A fitted model's guesses for real and hypothetical materials (not first-principles results).

[ML-r²SCAN] CaMo₃Se₄ (P1̄, No. 2): static permittivity = 19.6
[ML-HSEsol] Rb₆Al₂Te₅ (Pnma, No. 62): static permittivity = 8.1
[ML-r2SCAN+U and HSE06] FrCoF₄ (P1̄, No. 2): static permittivity = 7.4
[ML-r2SCAN and r2SCAN+rVV10] Sr₂SnTe₂Se₂ (P2₁/m, No. 11): static permittivity = 15.7
[ML-r²SCAN] SeTeO₆ (R3̄, No. 148): static permittivity = 18.9
[ML-r²SCAN] Sr₃SnO₅ (P2₁, No. 4): static permittivity = 14.9
[ML-r²SCAN] BaTiPb3O9 (P-6c2): static permittivity = 20.2
[ML-r2SCAN and r2SCAN+rVV10] CdIn₄Sb₄Se (R3m, No. 160): static permittivity = 15.9
[ML-r²SCAN] YbTl2AgS4 (P-62c): static permittivity = 23.1
[ML-r²SCAN] Ba2ScGaS5 (Cmc21): static permittivity = 13.1
[ML-r2SCAN+U and HSE06] Gd3CuNiSn6O17 (P-1): static permittivity = 15.1
[ML-r²SCAN] KNbO₃ (R3m, No. 160): static permittivity = 34.0
[ML-r2SCAN and r2SCAN+rVV10] NaAlSe₂ (I4/mcm, No. 140): static permittivity = 13.0
[ML-HSE06+D3] BiAsS3 (Pnma): static permittivity = 78
[ML-r2SCANh] BaCe₂CoN₄ (P4mm, No. 99): static permittivity = 41.1
[ML-r2SCAN+U and HSE06] CuNiCo₄O₈ (C2/m, No. 12): static permittivity = 9.3